Estimates, from a fitted model

Columns: ML-estimated refractive index n; ML-estimated band gap E_g [electronvolts]
O9Si3SnSr is 1.63 6.01
GaO7SbTm2 (Fd-3m, no. 227) is 1.96 4.76
N6PbSi4 is 2.31 3.26
Mn2Tl6S3Br22 is 2.23 2.33
Cl4CoRb is 1.71 2.71
Sr0.132Mn0.2364Cd0.277Pb0.3546F2 is 1.62 4.72
CaInLuO4 (Pnma, no. 62) is 1.97 4.65
Ba3Fe2Ge3O12 is 1.83 2.87
ordered Al0.75Ga0.25Sb is 3.42 1.33
Cc KH3MoO5 is 1.66 4.30
FeGe3KO8 is 1.74 3.07
Fe2Ir3LiO8 is 2.71 1.23
CsF6LiSn is 1.42 7.45
F4Se is 1.49 5.94
Br2CaO6 is 1.70 5.44
I4OW (P-1, no. 2) is 3.10 0.96
AgCuHO5S is 1.82 2.83
Na2O8S2Sr is 1.55 7.51
C2CdN2S2 is 1.91 4.04
TeN2 is 2.71 2.36
K3CrNa6O6 is 1.71 2.11
AlAs0.57P0.43 is 2.89 2.14
MoO5Sr2 is 1.96 3.51
Cs7Ti2SiF19 is 1.46 5.03
Ba2EuNbS6 is 2.65 1.25
H5NO10P3Pr is 1.62 6.46
GaH3O3 is 1.65 5.75
Cs2ErS8Si2Yb is 2.08 2.63
RbYSe2 is 2.29 3.23
K3TeO4F is 1.56 4.33
Bi6O12Te is 2.41 2.74
BaLi3Zn2As2P is 3.27 1.36